Estimates, from a fitted model

For each compound: ML-estimated tensile modulus [GPa]; ML-estimated thermal conductivity [W/mK]; ML-estimated mean atomic volume [Å³ per atom]
Cs₃Al₂H₉: 18.5, 1.86, 20.5
GeAlCu₂: 112, 68, 13.90
CaBiSeO: 59, 3.35, 22.4
Li₂CaMn₂N₂: 118, 4.46, 12.96
Ce₀.₆Pr₂.₄AlN₀.₉₅: 110, 8.4, 24.4
MnSi₂: 291, 10.3, 12.21
Ta₂Fe₀.₆B₂.₄: 494, 26.3, 10.66
ordered Al₂.₅In₀.₅B: 116, 72, 14.80
Co2Zr3Ge2O3: 219, 9.7, 13.55
Ta0.24Fe0.76: 242, 21.4, 12.73
Mo₄.₉₄₄Si₂.₆₃₆Ge₀.₁Al₀.₃₂: 314, 13.2, 14.29
Cu₂Ga₀.₈Si₀.₂Se₃: 70, 2.07, 21.2
Mn₆Ni₁₆Al₇: 155, 28.9, 12.50
Sc₀.₆Yb₁.₄Si₂O₇: 196, 3.93, 12.23
Fm3̄m TaN₀.₉₅P₀.₀₅: 385, 39.5, 10.68
Fd3̄m Lu₂O₇SnTi: 249, 1.54, 11.90